Approximate values from a learned model for possibly hypothetical materials (not first-principles results):

When amorphous Si93Mg7 oxynitride with 40% N is calculated with ML-r2SCAN (remark: a learned potential made the glass), the formation energy is -2.06 eV/atom.
When a neutral N vacancy in CuTiNH in P4/mmm (N-rich) is calculated with ML-r2SCAN, the defect formation energy is 1.65 eV.
We ran ML-r2SCAN+rVV10 with HSE06 band edges on a Mg-on-In substitution (Mg<sub>In</sub>) in AgCuInGaTe<sub>4</sub> in I-4, tetragonal (remark: further charges may be stable) and found that its transition level above valence band (0/-1) is 0.03 eV.
When LaTm3Sn4Ir8 in Cm is calculated with ML-r2SCAN, the phonon-limited resistivity at 300 K is 52 μΩ cm.
We ran ML-r2SCAN+rVV10 on cubic ScSe(100)/orthorhombic NbB(001) (remark: this method failed a lab check) and found that its work of separation is 2.15 J/m².
When amorphous Al60La20Si12Y8 oxide is calculated with ML-r2SCAN (remark: a learned potential made the glass), the formation energy is -3.30 eV/atom.
When the (210) surface of Zn2As in Pnma is calculated with ML-RPBE, the adsorption energy of CO by RPBE is -0.13 eV.
We ran ML-r2SCAN on a neutral O vacancy in BaSiO3 in P-1 (O-rich) and found that its defect formation energy is 5.78 eV.